tetragonal In₃AlSb₄ [I4̄2m], Al and In on each other's sites, charge: 0 / ML-r2SCAN+rVV10 / formation energy of a close antisite pair: -0.01 eV
rhombohedral Rh₅Tl₂ [R3̄m], Rh and Tl on each other's sites, charge: 0 / ML-r2SCAN / formation energy of a close antisite pair: 0.68 eV
orthorhombic LiAmO₂ [Pnma], Am and Li on each other's sites, charge: 0 / ML-r2SCAN / formation energy of a close antisite pair: 1.80 eV
Cs8AlO4 [I4/mcm], Cs and O on each other's sites, charge: 0 / ML-r2SCAN / formation energy of a close antisite pair: 3.73 eV
monoclinic ScGa₇N₈ [Cm], Ga and Sc on each other's sites, charge: 0 / ML-r2SCAN / formation energy of a close antisite pair: -0.50 eV
triclinic Se₃ZrO₈ [P1̄], Se and Zr on each other's sites, charge: 0 / ML-r2SCAN / formation energy of a close antisite pair: 2.08 eV
V3S4 [R3], V and S on each other's sites, charge: 0 / ML-r2SCAN+rVV10 / formation energy of a close antisite pair: 7.09 eV
CaRuSn4 [I4/mcm], Ca and Sn on each other's sites, charge: 0 / ML-r2SCAN / formation energy of a close antisite pair: 1.81 eV
cubic Lu₈Zr₈Ta₂Al₂Cu₅ [P23], Al and Ta on each other's sites, charge: 0 / ML-r2SCAN / formation energy of a close antisite pair: 0.10 eV
orthorhombic Ca₂VN₃ [Cmce], Ca and V on each other's sites, charge: 0 / ML-r2SCAN / formation energy of a close antisite pair: 5.24 eV
cubic BiCa₂Zn [Fm3̄m], Bi and Zn on each other's sites, charge: 0 / ML-r2SCAN / formation energy of a close antisite pair: 0.99 eV
ZnRu7 [P-6m2], Zn and Ru on each other's sites, charge: 0 / ML-r2SCAN / formation energy of a close antisite pair: 0.04 eV
BaCd4Al8 [I4/mmm], Al and Cd on each other's sites, charge: 0 / ML-r2SCAN / formation energy of a close antisite pair: 0.03 eV
orthorhombic CsBa₂BiO₅ [Immm], Ba and Cs on each other's sites, charge: 0 / ML-r2SCAN / formation energy of a close antisite pair: 0.82 eV
tetragonal Re₃Rh₅ [P4/mmm], Rh and Re on each other's sites, charge: 0 / ML-r2SCAN / formation energy of a close antisite pair: 0.16 eV
Zr3Ta2Co2B3 [Cm], Co and Ta on each other's sites, charge: 0 / ML-r2SCAN / formation energy of a close antisite pair: 1.74 eV